Machine-learning estimates, not calculations

compound; method; remark; ideal work of separation [J m-2]
orthorhombic iron diphosphide (010) covered by orthorhombic AlGaN2(100) [wurtzite (11-20)]; ML-estimated r²SCAN+rVV10; -; 2.19
rhombohedral nickel subsulfide (10-11) covered by tetragonal molybdenum disilicide (001); ML-estimated r²SCAN+rVV10; -; 2.09
cubic carbon(100) covered by tetragonal NiSi3P4(100); ML-estimated r²SCAN+rVV10; -; 2.04
rhombohedral RbErO2(10-14) covered by cubic iron(110); ML-estimated r²SCAN+rVV10; this method failed a lab check: work of separation; 1.07
F-43m BeTe(100) on Fm-3m Rb2O(111); ML-estimated r²SCAN+rVV10; -; 0.52
anti-Ruddlesden–Popper Ca4Bi2O(001) covered by hexagonal zinc(10-10); ML-estimated r²SCAN+rVV10; this method failed a lab check: work of separation; 0.88
P-3m1 CaZn2As2(10-11) on Fm-3m CaS(100); ML-estimated r²SCAN+rVV10; -; 0.85
hexagonal Mo2GaC(0001) covered by cubic lanthanum dihydride (111); ML-estimated r²SCAN+rVV10; -; 2.61